Y8Ti (space group I4/mmm) by ML-r2SCAN meta-GGA → resistivity at 300 K 134 μΩ cm
LiScF4 (space group Pbcn), 300 K by ML-r2SCAN meta-GGA → isotopically pure lattice thermal conductivity 4 W/(m K)
Ba2GeP2 (space group P21/c), (010) surface by ML-r²SCAN+rVV10 → surface energy 0.7 J/m2
CaHfZn17 (space group R3m) by ML-r2SCAN meta-GGA → bulk modulus 95 GPa
Rb2Sn(IO3)6 (space group R-3) by ML-r2SCAN meta-GGA → static dielectric constant 11
Y2AsSe (space group P63/mmc) by ML-r2SCAN meta-GGA (remark: without LO-TO splitting) → highest zone-center phonon 228 cm-1
Fm-3m NiSi2(110) on Pnma BaI2(100) by ML-r²SCAN+rVV10 with HSE06 band edges (remark: this method failed a lab check) → electron barrier 1.6 eV
FeOsSi2 (space group P21) by ML-r2SCAN meta-GGA → bulk modulus 213 GPa
Pt6CuZn2 (space group P42/mnm), (301) surface by ML-RPBE → adsorption energy of O by RPBE 1.1 eV
SrZnPF (space group P4/nmm), Li on Zn's site by ML-r²SCAN with HSE06 band edges (remark: further charges may be stable) → transition level above valence band (0/-1) 0.0 eV
Nd2O3 (space group Ia-3), vacant O site by ML-r2SCAN meta-GGA (remark: further charges may be stable; 4f levels left out) → transition level above valence band (+1/0) 4.0 eV
BaGe2As2 (space group P42mc), Sn on As's site, in the growth that favours it most by ML-r²SCAN+rVV10 with HSE06 band edges (remark: further charges may be stable) → formation energy with Fermi level in mid gap 1.4 eV
Zr3Ni2PdZn3 (space group P-62m) by ML-r2SCAN meta-GGA → plasma frequency 3.5 eV
Fm-3m Th(111) on Pm-3m ThTe(111) by ML-r²SCAN+rVV10 (remark: this method failed a lab check) → work of separation 2.1 J/m²
Zr in Au at 900 K by ML-r2SCAN meta-GGA → free energy of segregation to grain boundaries -0.2 eV
AgV3O8 (space group Ibam), (101) surface, from the bulk band edges by ML-r2SCAN meta-GGA → ionization potential 7.1 eV
Sr2HgO2Cl2 (space group C2/m) by ML-optB86b-vdW → estimated band gap 3.4 eV
ZnIn2O4 (space group Fd-3m), Ho substituting for Zn by ML-HSE06 hybrid DFT (remark: further charges may be stable; 4f levels left out) → transition level above valence band (+1/0) 2.9 eV
LiSbSe (space group Pnma), H at an interstitial site by an ML model of the study of a defect (r²SCAN+rVV10, against HSE06's band edges) (remark: further charges may be stable) → defect's formation energy in mid-gap, under the growth that favours it 1.5 eV
Ba2SrO3 (space group Immm), Cu substituting for Sr by ML-HSE06 hybrid DFT (remark: further charges may be stable) → transition level above valence band (0/-1) 1.9 eV
YSi2Sn4MoO16 (space group P2/c) by ML-r²SCAN+U → mean linear thermal expansion at 300 K 4 ppm/K
La12Sn5Se28 (space group P1) by ML-r²SCAN and r²SCAN+rVV10 → static dielectric constant 20
KTl4F13 (space group I-4), (102) surface, from the bulk band edges by ML-r2SCAN meta-GGA → ionization potential 9.5 eV
amorphous Ni61Al39 oxide by ML-r²SCAN+rVV10 (remark: a learned potential made the glass) → density 4.5 g/cm³
Ti2CCl2–1L GaSe interface by ML-r²SCAN+rVV10 with HSE06 band edges (remark: this method failed a lab check) → electron barrier 1.4 eV
β-Al1.5In0.25Ga0.25O3–β-Al0.25In0.25Ga1.5O3 heterointerface, pseudomorphic on β-Ga2O3(001) by an ML model of a dielectric-dependent hybrid + spin-orbit coupling (remark: this method failed a lab check) → hole barrier from the first layer into the second -0.3 eV
BaLa2ZnTe5 (space group I4/mcm), Li on Zn's site by ML-r²SCAN with HSE06 band edges (remark: further charges may be stable) → transition level above valence band (0/-1) 0.0 eV
amorphous TiO2-ZrO2-BaO (molar ratio 63:19:18) by ML-r²SCAN+rVV10 (remark: a learned potential made the glass) → Young's modulus 97 GPa
amorphous Si0.92Mg0.05Ta0.03O1.38N0.39 by ML-r2SCAN meta-GGA (remark: a learned potential made the glass) → formation energy -2.4 eV/atom
Bi-doped Pd at 550 K by ML-r2SCAN meta-GGA → free energy of segregation to grain boundaries -0.4 eV
Nd2SnS4 (space group I-42d), vacant Nd site by an ML model of the study of a defect (r²SCAN, against HSE06's band edges, with one trapped carrier's self-interaction removed) (remark: further charges may be stable) → defect's formation energy in mid-gap, under the growth that favours it 0.3 eV
RbLi2Bi (space group Pmmn), Bi on the Li site, under the most favorable growth conditions for the defect by ML-r²SCAN+rVV10 with HSE06 band edges (remark: further charges may be stable) → formation energy with Fermi level in mid gap 1.6 eV